Surrogate-model predictions

According to ML-r2SCAN+rVV10, Fm-3m Ni(111) on R3m NiS(10-11) has a work of separation of 2.6 J/m². According to ML-r2SCAN+rVV10, P42/mnm SnO2(100) on Fm-3m TbN(100) has a work of separation of 1.53 J/m².